| crystal | symmetry | functional | daylight through a 10 nm film [%] |
|---|---|---|---|
| orthorhombic Y3Zr4Al | Immm | ML-DFT (r2SCAN) | 21.8 |
| monoclinic Ba2TeGa2 | C2/m | ML-DFT (r2SCAN) | 44.5 |